Machine-learning estimates, not calculations

cesium sulfide (001) (Pnma) on top of calcium titanate (010) (Pnma) / surrogate r2SCAN+rVV10 / W_sep: 0.6 J m⁻²
silver aluminum telluride (110) (I-42d) on top of tin monosulfide (100) (Pnma) / surrogate r2SCAN+rVV10 / W_sep: 0.24 J m⁻²